This document contains no calculations or measurements, only machine-learned estimates of what each named method would give. Some random noise has been added.

Estimated HSE06 puts the pair dissociation energy (energy needed to split the neutral pair into isolated neutral defects) for the 1NN complex of interstitial N with substitutional Bi on the Se site in zinc-blende ZnSe at about 1.68 eV.
In estimated r2SCAN+rVV10, the relaxed work of adhesion associated with Pb(111) in contact with B-ended aluminium diboride-type ZrB2(0001) across an interface containing a sheet density of 7.7e14 F atoms per cm² (remark: this method has passed no lab check, and failed one on pairs that react) is 1.57 J/m2.
Turning to a defect pair in bulk 2H-WSe2 with an extra Al atom between lattice sites next to F substituting for Se, the estimated HSE06 pairing energy (isolated neutral defects minus neutral pair, positive if bound) amounts to 1.9 eV.
In this work, the defect-defect binding energy for one Sb atom in place of a host Si atom and Mn occupying one Ge site side by side in SiGe, ordered as zinc blende (the real alloy is random) (remark: all defects neutral) at the estimated HSE06 level is 1.6 eV.
We consider an interface holding 1.2e15 Zr atoms per square centimetre between AgMg(110) and Si-ended Ti3SiC2(0001) (312 MAX structure) (remark: not checked against measurements), for which the estimated r2SCAN relaxed work of separation (impurity left on the energetically preferred surface) is about 2.3 J/m².
With exchange and correlation described by estimated r2SCAN+rVV10, the relaxed adhesion energy (work per area to split the interface, minimized over which surface keeps the impurity) for the Sn(100)/rock salt-type KCl(001) interface with C at 6.9 atoms per nm² (remark: this method failed a lab check: a work of adhesion's change between two substrates) is about 0.4 J/m².
If you need the total vacancy-dopant binding energy for a vacancy whose nearest neighbours include three Sn and one S in Si (remark: all defects neutral), estimated HSE06 gives 5.19 eV.
Density functional theory with estimated r2SCAN puts the segregation energy (energy change on moving the dopant from inside the semiconductor to its most stable interface site) for a substitutional Be atom in the interfacial region of MnSi/SiGe(001) (remark: an idealized interface) at -1.57 eV.
The estimated HSE06 result for the neutral-interstitial binding energy of interstitial Ni added to the vacancy-dopant cluster In4V in Ge (Fd-3m) is about 1.5 eV.
In the estimated r2SCAN description of the Ti_i defect at the interface between YGa2 (relaxed from COD 1523117) and Si(111) (remark: an idealized interface), the segregation energy (negative when the best interface site is more stable than a site inside the semiconductor) is -0.4 eV.
Estimated HSE06 puts the neutral complex binding energy for a single Ni interstitial with La at a site normally held by Ga as its nearest neighbour in zinc-blende GaAs at 0.6 eV.
Within the estimated r2SCAN approximation, the bulk-to-interface segregation energy for EuSi2 (ThSi2 type) on Si(001) with interstitial Zn at the interface (remark: an idealized interface) takes the value about -2.10 eV.
Based on estimated r2SCAN, the relaxed separation energy per unit area for the Ba(110)/tungsten carbide-type MoC(10-10) interface with 7.5 N atoms per square nanometre (remark: not checked against measurements) is estimated at 1.9 J/m2.
Estimated HSE06 predicts the sequential binding energy (energy with which the preformed neutral cluster holds one further neutral interstitial) for a cluster of three C substituted next to a vacancy in silicon after capturing an interstitial Nb atom to be 4.0 eV.
According to estimated r2SCAN, the interface segregation energy (referenced to the dopant inside the semiconductor, negative if the best interface site attracts it) for a single Bi atom replacing Si at the plane of contact between Cd and Si(001) (remark: an idealized interface) equals about -1.7 eV.
For a single Ge atom replacing Si at the Si(110) face beneath a layer of YZn3 (remark: an idealized interface), the segregation energy (dopant energy at the best interface site minus that inside the semiconductor) at the estimated r2SCAN level of theory is -0.26 eV.
